Machine-learning estimates, not calculations

Compound, Symmetry, Case, Theory, Complex binding energy for total charge 0 [eV]
o-HfO2, Pca21, Mn on Hf's site next to Si on Hf's site, estimated HSE06, 0.34